## hexagonal RbNi(SiO3)F (P-62m)
ML-r²SCAN results
αe: 9 Å³ per formula unit

## tetragonal TaAcO4 (I4_1md)
ML-r²SCAN+U and HSE06 results
maximum longitudinal piezoelectric strain coefficient: 3 pC/N

## monoclinic La(NO3)3 (P2_1/c)
ML-r²SCAN + spin-orbit coupling results
spin-splitting parameter α of the conduction band: 0.000 eV Å

## rhombohedral BaSnF6(11-20)/tetragonal Co2B(110) stack
ML-r²SCAN+rVV10 results
shortest interatomic distance across the interface: 2.0 Å